| Compound | Method | Dens. [g/cc] |
|---|---|---|
| glassy Al0.86Sc0.14O0.91N0.39 | an ML model of a learned potential | 3.13 |
| glassy La2O3-Ga2O3-Ta2O5 (molar ratio 56:38:6) | an ML model of a learned potential | 5.67 |
| glassy Te70Si15Ge12Ga3 | an ML model of a learned potential | 4.84 |
| glassy Te64Ga18Sb9As9 | an ML model of a learned potential | 5.50 |
| amorphous La44Al41Si15 oxide | an ML model of a learned potential | 4.54 |
| glassy La2O3-SiO2-Al2O3 (molar ratio 37.3:50.7:11.9) | an ML model of a learned potential | 4.66 |
| amorphous Al46Ga35Y19 oxide | an ML model of a learned potential | 3.91 |
| amorphous As39Ga9Se45S7 | an ML model of a learned potential | 4.29 |
| glassy SiO2-MgO-Y2O3 (molar ratio 51.1:35.2:13.6) | an ML model of a learned potential | 3.34 |
| glassy Si0.86Ta0.14O1.31N0.51 | an ML model of a learned potential | 3.32 |
| glassy Si0.67Ta0.24La0.09O1.29N0.53 | an ML model of a learned potential | 4.30 |
| glassy S53Te31Ga11Ge5 | an ML model of a learned potential | 3.93 |